A machine-learned model estimated all of the following values to approximate the stated functional; they are not calculations or measurements. Some random noise has been added.

Estimated pair dissociation energy (energy needed to split the neutral pair into isolated neutral defects) for the Cl_O substitutional defect immediately neighbouring the Cl interstitial in tetragonal SrTiO3 (ML-HSE06): 2.7 eV.
Applied to the W(110)/SiO2(111) (α-cristobalite structure) stack with 0.20 ML of P between the layers (remark: this method failed a lab check: a work of adhesion's change between two substrates), ML-r2SCAN+rVV10 gives the interfacial work of separation as about 0.5 J/m2.
For the N_i defect and a single Pt atom replacing Ge on neighbouring sites in Ge (Fd-3m), the ML-HSE06 binding energy (separated minus paired, all defects neutral) is 1.21 eV.
For a single C atom replacing O and an extra Ti atom between lattice sites side by side in θ-Al2O3 (remark: all defects neutral), the pairwise binding energy at the ML-HSE06 level of theory is about 6.5 eV.
For the trapping energy (energy released when the neutral cluster binds one more neutral interstitial) of the vacancy-dopant cluster N3V in germanium with an extra Zn atom between lattice sites attached, ML-HSE06 yields 3.1 eV.
Our ML-HSE06 estimate of the interstitial binding energy (relative to the existing neutral cluster and a distant neutral interstitial, positive if bound) for an interstitial Cu atom held at the dopant-decorated vacancy Be2V in silicon is 2.40 eV.
Estimated relaxed work of separation (cost per unit area of detaching the film, with the impurity on the more favourable face) for the Pt(001)/NaTaO3(120) (orthorhombic perovskite structure) junction incorporating 13.0 C atoms per square nanometre (remark: this method failed a lab check: a work of adhesion's change between two substrates) (ML-r2SCAN+rVV10): 0.97 J/m².
The ML-HSE06 number for the neutral-state binding energy of Cu at an interstitial site with an extra Fe atom between lattice sites as its nearest neighbour in GaAs is about 0.92 eV.
The ML-HSE06 value of the neutral-pair binding energy for the nearest-neighbour configuration of Ca on the Si sublattice and B substituting for Ge in SiGe, ordered as zinc blende (the real alloy is random) is 1.0 eV.
In the ML-HSE06 description of the H-on-O substitution next to substitutional Na on the Y site in bixbyite Y2O3, the neutral-pair binding energy is 2.08 eV.
In this work, the relaxed work of separation for the In(101)-on-NbSi2(0001) (C40 structure) interface carrying 11.4 atoms of B per square nanometre (remark: not checked against measurements) at the ML-r2SCAN level is about 0.75 J/m2.
